# Estimates from a network trained on simulations for known or invented materials

At the ML-r2SCAN+rVV10 level, the Sb(0001)/MgAl2O4(001) interface (remark: this method failed a lab check) shows an interfacial cleavage energy of 0.31 J m-2.